1. alpha-Ge3N4(10-10) slab: ML-r2SCAN surface formation energy 2.1 J m-2
2. Pr2Al31Ga2BiN36(001) slab (P2/m): ML-r2SCAN surface formation energy 1.0 J m-2